Approximate values: calculated results with some random noise added.

If you need the impurity energy in bulk germanium relative to bulk silicon for the Ge/Si(001) heterojunction with Al on an interfacial Ge or Si site (1.69×10¹⁴ per cm²), approximate HSE06 hybrid DFT gives about -0.91 eV.
The approximate r2SCAN meta-GGA prediction for the energy of partitioning from InP into In<sub>0.5</sub>Ga<sub>0.5</sub>As of As- or P-site C at the In<sub>0.5</sub>Ga<sub>0.5</sub>As-on-InP(001) interface (1.43×10¹⁴ per cm²) is about -0.38 eV.
The approximate HSE06 hybrid DFT functional places the partition energy in GaAs relative to Ge for an interstitial H atom at the GaAs-on-Ge(001) interface (1.55×10¹⁴ per cm²) (remark: another sort of site lies lower) at about 0.3 eV.
Within the approximate HSE06 hybrid DFT approximation, the energy of partitioning from InP into In<sub>0.5</sub>Al<sub>0.5</sub>As for Al- or In-site Mn at the In<sub>0.5</sub>Al<sub>0.5</sub>As-on-InP(001) interface (1.43×10¹⁴ per cm²) takes the value about -0.2 eV.
Here the partition energy in Si<sub>0.5</sub>Ge<sub>0.5</sub> relative to Si for Si<sub>0.5</sub>Ge<sub>0.5</sub> on (110) Si with P substitution for either Ge or Si at the interface (1.19×10¹⁴ per cm²) (remark: the alloy is an ordered stand-in) is given by approximate HSE06 hybrid DFT as -0.1 eV.
The approximate HSE06 hybrid DFT prediction for the partition energy in Si<sub>0.5</sub>Ge<sub>0.5</sub> relative to Si of an interstitial O atom at the Si<sub>0.5</sub>Ge<sub>0.5</sub>-on-Si(111) interface (1.95×10¹⁴ per cm²) (remark: the alloy is an ordered stand-in) is -0.31 eV.
Within the approximate HSE06 hybrid DFT approximation, the partition energy in Si<sub>0.75</sub>Ge<sub>0.25</sub> relative to Si for an interstitial F atom at the Si<sub>0.75</sub>Ge<sub>0.25</sub>-on-Si(110) interface (1.19×10¹⁴ per cm²) (remark: the alloy is an ordered stand-in) takes the value 0.06 eV.
Based on approximate HSE06 hybrid DFT, the energy of partitioning from GaAs into Al<sub>0.5</sub>Ga<sub>0.5</sub>As for Al- or Ga-site Sn at the Al<sub>0.5</sub>Ga<sub>0.5</sub>As-on-GaAs(001) interface (1.56×10¹⁴ per cm²) is estimated at -0.13 eV.
With approximate r2SCAN meta-GGA, the energy of partitioning from GaAs into In<sub>0.25</sub>Ga<sub>0.75</sub>As for Ga- or In-site Mg at the In<sub>0.25</sub>Ga<sub>0.75</sub>As-on-GaAs(001) interface (1.56×10¹⁴ per cm²) is about -0.44 eV.
The approximate HSE06 hybrid DFT prediction for the partition energy in GaAs relative to Ge of an interstitial O atom at the GaAs-on-Ge(110) interface (1.46×10¹⁴ per cm²) is 0.43 eV.
